Estimates from a network trained on simulations for possibly hypothetical materials.

When the Ta₃N₅ (110)/Ge (111) interface is calculated with ML-r2SCAN+rVV10 with HSE06 band edges, the valence offset (film less substrate) is -1.91 eV.
We ran ML-r2SCAN+rVV10 with HSE06 band edges on a Sb₂Te (0001) contact to CaS (100) (remark: this method failed a lab check) and found that its electron barrier is 2.14 eV.
When a fluorine atom occupying a selenium lattice site in orthorhombic FeSe₂ (space group Pnnm, orthorhombic) is calculated with ML-HSE06 (remark: further charges may be stable), the transition level above valence band (0/-1) is 1.03 eV.
We ran ML-r2SCAN with HSE06's shift on amorphous B70Al30 oxynitride with 50% N (remark: a learned potential made the glass; this method failed a lab check) and found that its predicted Tauc gap is 4.92 eV.
When Al0.625Ga0.375As0.625Sb0.375/Al0.25Ga0.75As0.4375Sb0.5625 on GaAs(110) is calculated with ML-HSE06 + SOC (remark: this method failed a lab check), the electron barrier from the first layer into the second is 0.06 eV.
We ran ML-r2SCAN on amorphous Si81Mg19 oxynitride with 20% N (remark: a learned potential made the glass) and found that its formation energy is -2.48 eV/atom.
When 3C-SiC (001) with an Y₅Si₃ overlayer is calculated with ML-r2SCAN with HSE06 band edges (remark: this method failed a lab check), the electron barrier is 0.39 eV.
When a neutral vacant tellurium site in monoclinic AgZnGeTe₃ (space group P2₁/c, monoclinic) (Te-rich) is calculated with ML-r2SCAN, the formation energy is 1.38 eV.
We ran ML-r2SCAN+rVV10 on monoclinic Mg₂ZnSe₆ (space group P2₁/c, monoclinic) (temperature: 300) and found that its mean lattice thermal conductivity with one isotope of each element at 300 K by the Boltzmann equation in r2SCAN is 2.06 W/(m K).
We ran ML-r2SCAN+rVV10 on Au (100) on top of RuGe (100) (remark: this method failed a lab check) and found that its work of separation is 2.61 J/m².
We ran ML-r2SCANh on cubic AgTlGe₂Te₃ (space group P2₁3, cubic) and found that its formation energy is -0.11 eV per atom.
We ran ML-r2SCAN on RbZrF5 (space group P21/c) and found that its electron effective mass is 10.1 electron masses.
When tetragonal BaKrF₈ (space group P422, tetragonal) is calculated with ML-r2SCAN+rVV10, the electron effective mass is 5.2 electron masses.
We ran ML-r2SCAN on orthorhombic V₃Co₁₂Ni₁₅W (space group Immm, orthorhombic) and found that its predicted band gap is 0.00 eV.
We ran ML-r2SCAN with HSE06's shift on glassy Si₀.₇Ti₀.₃Ox (remark: a learned potential made the glass; this method failed a lab check) and found that its predicted Tauc gap is 4.83 eV.
We ran ML-r2SCAN on the tetragonal TlSrHfSbO₆ (0 0 1) surface (space group P4̄2m, tetragonal) (from the bulk band edges) and found that its ionization energy is 5.22 eV.
We ran ML-r2SCAN with HSE06 band edges on an oxygen atom occupying an arsenic lattice site in tetragonal MgAs₂ (space group I4₁22, tetragonal) (in the growth that favours it most) (remark: further charges may be stable) and found that its formation energy with Fermi level in mid gap is 3.65 eV.
We ran ML-r2SCAN with HSE06 band edges on a magnesium atom occupying a gallium lattice site in monoclinic CaGa₂O₄ (space group P2₁/c, monoclinic) (remark: further charges may be stable) and found that its transition level above valence band (0/-1) is 1.53 eV.
When monoclinic Mo₅Co₂Nb₁₂ (space group C2/m, monoclinic) is calculated with ML-r2SCAN, the predicted band gap is 0.00 eV.
We ran ML-r2SCAN+rVV10 on Mo(110) on MgSiN2(100) (β-NaFeO2 structure) (remark: this method failed a lab check) and found that its work of separation is 2.71 J/m².
When K2ZrSe3 (space group P21/c) is calculated with ML-r2SCAN, the bulk modulus is 24.8 GPa.
We ran ML-r2SCAN on the monoclinic Pt₃InSn₅ (3 1 1) surface (space group C2/m, monoclinic) and found that its work function is 4.39 eV.
We ran ML-r2SCAN on glassy Ta₀.₅₂Se₀.₄₈ (remark: a learned potential made the glass) and found that its static dielectric constant is 17.9.
We ran ML-r2SCAN+rVV10 with HSE06 band edges on Co (0001)/1L-SnS₂ (remark: this method failed a lab check) and found that its electron barrier is 0.40 eV.